crystal, symmetry, system, method, result
Ca3Si2O7, Cmc21, -, ML-DFT (r2SCAN), formation energy per atom -3.17 eV/atom
hexagonal elemental ruthenium, P6₃/mmc, dilute Ti impurity, ML-DFT (r2SCAN), solution energy relative to the elemental solute -1.09 eV
orthorhombic Th₃Se₂S, Immm, -, "ML-r2SCAN, quasi-harmonic to first order", mean linear thermal expansion coefficient at 300 K from r2SCAN 9.6 ppm/°C
tetragonal Rh₂CuZn, P4/mmm, -, "ML-r2SCAN, quasi-harmonic to first order", mean linear thermal expansion coefficient at 300 K from r2SCAN 11.1 ppm/°C